formula & symmetry & system & method & IP [eV] \\
\hline
YHf$_2$Ge$_5$F$_{23}$(311) & C2/m, No. 12 & from the bulk band edges & ML-HSE & 8.51 \\
Li$_2$ZrTeO$_6$(100) & Pnn2, No. 34 & from the bulk band edges & ML-HSE & 8.58 \\
C3H4AgN3 & Pna21 & (100) surface, from the bulk band edges & ML-HSE & 6.37 \\
C$_5$H$_{13}$N$_3$O$_3$(010) & P$\bar{1}$, No. 2 & from the bulk band edges & ML-HSE & 6.34 \\
Rb$_2$GeSe$_3$(201) & C2/m, No. 12 & from the bulk band edges & ML-HSE & 4.98 \\
ScInS$_3$(010) & Cmc2$_1$, No. 36 & from the bulk band edges & ML-r²SCAN & 6.54 \\
SO$_3$ (sulfur trioxide) & P4/ncc, No. 130 & (100) surface, from the bulk band edges & ML-HSE & 10.77 \\
Ac$_2$NbO$_5$(211) & I4/m, No. 87 & from the bulk band edges & ML-r²SCAN & 4.81 \\
orthorhombic SrCuO$_2$(130) & - & from the bulk band edges & ML-HSE & 4.61 \\
BaZnOSe(001) & Cmcm, No. 63 & from the bulk band edges & ML-r²SCAN & 4.16 \\
MgGa2O4 & Fd-3m & (110) surface, from the bulk band edges & ML-HSE & 7.91 \\
AgSbF$_6$ (silver hexafluoroantimonate) & P$\bar{3}$1c, No. 163 & (2$\bar{1}$$\bar{1}$1) surface, from the bulk band edges & ML-HSE & 9.25 \\